compound & space group & system & functional & estimated gap at face [eV] \\
\hline
barium carbide & No. 15 & (111) face & ML-DFT (r2SCAN) & 2.09 \\